Estimates, from a fitted model

Columns: ML-estimated κ_L [W/(m K)]; ML-estimated Debye temperature [K]; ML-estimated thermal conductivity [W/(cm K)]; ML-estimated melting point T_m [K]
CdCo₂Tb 4.70 261 0.129 1300
ErLu₂Ag₃Sn₃ 3.12 257 0.056 1500
GaCRu2 5.7 397 0.211 1600
ZrAsAu 3.68 252 0.0354 1600
PtIn₀.₈₁₆Ge₀.₀₃₄Sb₀.₁₂Bi₀.₀₃₅ (P6₃/mmc) 1.29 215 0.164 1300
Cs2BaSn3O8 2.18 320 0.0214 1600
Nd₂In₃P₅ 4.72 299 0.0296 1500
TmPS 6.1 349 0.0335 1900
Cu₀.₀₀₉₄Ag₀.₀₀₀₆Bi₂S₃ 1.01 193 0.0085 1000
Li2Gd2SiSe5S 1.17 238 0.0094 1300
LaVCo2Sb2 3.76 288 0.0317 1500
La3InSe6 0.99 230 0.0081 1600
SeTeRe 10.1 244 0.066 1600
Tb₂Ti₃Cd₃Ni₈Sb₈ 2.63 313 0.0266 1300
GdP₇Pd₃ 5.6 365 0.0394 1300
CsLaGeS₃.₂O₀.₈ 0.90 203 0.0090 1300
Sr0.0597Sn0.9359Te 1.92 198 0.0216 1100
NiPdAs6 4.51 299 0.089 970
YFeSb 4.27 278 0.0392 1800
MnCu2SnTe4 2.56 193 0.0225 920
InPSeS3 1.87 214 0.0157 970
Re₀.₀₃₄₄Nb₀.₈₂₅₆CoSb 3.78 361 0.060 1600
Li3SiTe3 (P21/c) 1.14 196 0.0127 920
Eu₃AlP₃ 2.14 276 0.0178 1700
Nb₀.₈Co₀.₃Ni₀.₇Sb 3.46 312 0.0456 1500
OsSb₂S (Im-3) 4.74 239 0.055 1400
Zr₆Pd₀.₀₆Ni₀.₉₄Bi₂ 5.9 274 0.107 1900
Ge₃Ir 3.98 291 0.090 1200
SmCrSb₃ 2.12 219 0.085 1300
Rb₀.₈Cs₀.₂Lu₂Ag₃Se₅ 0.70 187 0.0058 1400
CaCoAs (P6₃/mmc) 4.61 315 0.0341 1500
Rb₆LiEuSb₃ 0.391 131 0.0068 940